| formula | space group | theory | shear modulus [GPa] |
|---|---|---|---|
| Mn₂Pt₃Zn₄Ga intermetallic | P4̄m2, tetragonal | ML-r²SCAN | 41.1 |
| Cu2Au4Zn3Ti | P-4m2 | ML-r²SCAN | 29.5 |